A fitted model's guesses for real and hypothetical materials.

We ran ML-r²SCAN on HfZrAg2P2O2 in C2, #5 and found that its hole effective mass is 0.36 m0.

When amorphous Zr85Al8Ti7 oxide is calculated with ML-r2SCAN+rVV10 (remark: a learned potential made the glass), the formation energy is -3.62 eV per atom.